Surrogate-model predictions

α-quartz SiO2 (P3221), As_O-F_i pair by ML-HSE06 => complex binding energy, As_O(+1) + F_i(+1) → As_O–F_i(+2) 4.08 eV
diamond cubic Si (Fd-3m), nearest-neighbor pair of interstitial Cu and substitutional N on the Si sublattice by surrogate HSE06 => binding energy of the neutral pair 1.62 eV
corundum (Al2O3), Hf_Al-P_O complex by ML-predicted HSE06 => binding energy of the neutral pair 4.06 eV
monoclinic HfO2, As_O-Ti_Hf complex by surrogate HSE06 => binding energy for As_O(+1) + Ti_Hf(0) → As_O–Ti_Hf(+1) 0.97 eV
zinc-blende InP (F-43m), complex of substitutional boron on the indium sublattice and the indium vacancy by ML-HSE06 => binding energy (attraction positive) for B_In(0) + v_In(-2) → B_In–v_In(-2) 0.15 eV
HfSiO4 (I41/amd), Be on Hf's site next to Zn on Hf's site by estimated HSE06 => binding energy (positive if they attract) (Be_Hf(-1) + Zn_Hf(-1) → Be_Hf–Zn_Hf(-2)) 0.82 eV
InGaZnO4 (P2/m), Zn occupying one In site immediately neighbouring a single Sn atom replacing In, an ordered alloy by surrogate HSE06 => pair binding energy for a Fermi level at the conduction band's bottom 0.41 eV
zinc-blende SiC, iron interstitial beside gallium replacing a carbon atom by surrogate HSE06 => binding energy (positive if they attract) (Fermi level at the conduction band's bottom) 0.71 eV